Estimated by a model fitted to DFT

| Compound | Space group | System | Functional | Result |
|---|---|---|---|---|
| 3C-SiC | - | B-for-Si substitution adjacent to interstitial F | estimated HSE06 | complex binding energy (Fermi energy at the valence band edge, positive if bound) 1.68 eV |
| HfO2 | Pca21 | C on O's site next to K on Hf's site | ML-predicted HSE06 | complex binding energy (C_O^{0} + K_Hf^{3-} → (C_O-K_Hf)^{3-}, positive if bound) 0.94 eV |